Task: estimate the ML-r²SCAN+rVV10 result for cubic SrCl₂(111) grown on cubic ZnGa₂O₄(100) (remark: this method failed a lab check).
Answer: work of separation 1.1 J/m²

Task: estimate the ML-r²SCAN+rVV10 with HSE06 band edges result for Pm-3m Ti3AlN(100) on P4/nmm NaMgAs(001) (remark: this method failed a lab check).
Answer: electron injection barrier 0.1 eV